Estimates for ideal, clean interfaces

Crystal  Theory  Remark  Work of separation [J/m²]
PbSe (110) (Fm-3m)/K3Sb (0001) (P6_3/mmc) junction  ML-estimated r2SCAN+rVV10  -  0.59
Pd2B (010) (Pnnm)/TaBO4 (110) (I4_1/amd) junction  ML-estimated r2SCAN+rVV10  this method failed a lab check: work of separation  0.92
BaSnO3 (100) (Pm-3m)/HfPdSn (100) (F-43m) junction  ML-estimated r2SCAN+rVV10  -  2.25
Nb3Te (110) (Pm-3n)/TmAu (110) (Pm-3m) junction  ML-estimated r2SCAN+rVV10  -  3
SiGe (110) (F-43m)/Si3N4 (10-10) (P6_3/m) junction  ML-estimated r2SCAN+rVV10  -  2.16
Fm-3m NdSe(100) on Pm-3m ZrRh3(110)  ML-estimated r2SCAN+rVV10  -  2.85
B13C2 (01-12) (R-3m)/Ag2F (10-10) (P-3m1) junction  ML-estimated r2SCAN+rVV10  -  2.9
Ag (001)/Si-ended RuSi (111)  ML-estimated r2SCAN+rVV10  this method has passed no lab check, and failed one on pairs that react  2.33
Co (100) (Fm-3m)/NdHg (110) (Pm-3m) junction  ML-estimated r2SCAN+rVV10  -  2.9
ZnSe2 (100) (Pa-3)/KZnF3 (100) (Pm-3m) junction  ML-estimated r2SCAN+rVV10  -  0.4
MgCu2 (111) (Fd-3m)/MgBr2 (0001) (P-3m1) junction  ML-estimated r2SCAN+rVV10  this method failed a lab check: work of separation  0.29
Nb3B2 (110) (P4/mbm)/LaNi2 (111) (Fd-3m) junction  ML-estimated r2SCAN+rVV10  -  3.41
F-43m ScNiBi(110) on Fm-3m Mg2Si(110)  ML-estimated r2SCAN+rVV10  -  2.03
BaAgP (0001) (P6_3/mmc)/GdNbO4 (22-1) (C2/c) junction  ML-estimated r2SCAN+rVV10  -  1.09
RhSi (111) (P2_13)/BaMoO3 (111) (Pm-3m) junction  ML-estimated r2SCAN+rVV10  -  3.15
Sn (100) (I4_1/amd)/GeSb2Te4 (0001) (R-3m) junction  ML-estimated r2SCAN+rVV10  this method failed a lab check: work of separation  0.39